Within ML-RPBE, a (110)-oriented Ta5W3 surface [C2/m] is found to have a RPBE adsorption energy of C of 0.61 eV.
FePo2Sb2I4 [P-1] was studied in ML-r2SCAN+rVV10, where its effective mass of holes equals 2.27 m_e.
Within ML-DFT-r2SCAN, Sr2Rh9N6 [R32] is found to have a predicted band gap of 0.00 eV.
Within ML-DFT-r2SCAN, Rh2TiGe [Fm-3m] is found to have a formation energy of -0.72 eV/atom.